Q: What does ML-PBEsol give for monoclinic Ni8Ir10Pt3 [C2/m]?
A: The room-temperature resistivity is 28.3 micro-ohm cm.

Q: What does ML-r2SCAN give for the (110) surface of Co3Rh3Al2 [P4/mmm]?
A: The vacuum work function is 4.83 eV.

Q: What does ML-r2SCAN give for N dissolved in Ti at 500 K?
A: The ΔG_seg (bulk → GB) is -0.08 eV.

Task: estimate the ML-r2SCAN result for amorphous Ge0.56Mg0.44O1.56 (remark: a learned potential made the glass).
Answer: predicted electronic band gap taking tail states into account 3.51 eV